ML estimates for real and hypothetical materials

| crystal | theory | remark | electron injection barrier [eV] |
|---|---|---|---|
| film of YPd3 on AlGaAs2(001) | ML-r²SCAN with HSE06 band edges | this method failed a lab check | 0.88 |
| film of dimolybdenum nitride on InGaP2(001) | ML-r²SCAN with HSE06 band edges | this method failed a lab check | 0.82 |
| Ti3Cu4 on 4H-SiC(0001) | ML-r²SCAN with HSE06 band edges | this method failed a lab check | 1.22 |
| film of ZrGa2 on H-terminated diamond(001) | ML-r²SCAN with HSE06 band edges | this method failed a lab check | 4.82 |